Values estimated by a neural network for materials that may not exist (not first-principles results):

Calculations on non-crystalline Si0.22Te0.53S0.25 with ML-r2SCAN (remark: a learned potential made the glass) yield a static dielectric constant of 12.5.